Machine-learning estimates, not calculations

Ir(110)/BeO(11-20); ML-estimated r2SCAN+rVV10 (remark: this method failed a lab check: work of separation); work of separation 1.11 J/m²
LaPb3(110)/SrHfO3(001); ML-estimated r2SCAN+rVV10 (remark: this method failed a lab check: work of separation); work of separation 1.09 J/m²
film of La(111) on ZrN(001) (rock salt type); ML-estimated r2SCAN+rVV10 (remark: this method has passed no lab check, and failed one on pairs that react); work of separation 2.12 J/m²
ScGe(111)/Pt3Ge(112); ML-estimated r2SCAN+rVV10; work of separation 3.21 J/m²